Properties predicted by machine learning for materials that may not exist (not calculations).

ML-HSE06 run on K3TaCu2Te4H2Se2 (space group C222, No. 21) finished: estimated bandgap = 1.73 eV
ML-HSE06 run on C30H37NS6 (space group P1, No. 1) finished: estimated bandgap = 2.84 eV